Surrogate-model predictions

* Fm-3m TaN(100) on Cmce KO(110): ML-r²SCAN+rVV10 (remark: this method failed a lab check: work of separation) separation work 1.7 J/m^2